Machine-learning estimates for real and hypothetical materials (not calculations)

Bi3 Li1 Se5 (space group #12) was studied in ML-r²SCAN, where its ε$_{inf}$ equals 14. Within ML-r²SCAN, Li8 N2 Se1 (space group #109) is found to have an ε$_{inf}$ of 5.0. Within ML-r2SCAN and r2SCAN+rVV10, Ga1 P3 Sr3 (space group #155) is found to have an ε$_{inf}$ of 7.7. F8 Na1 Ti1 Y1 (space group #82) was studied in ML-r2SCAN+U and HSE06, where its ε$_{inf}$ equals 2.2.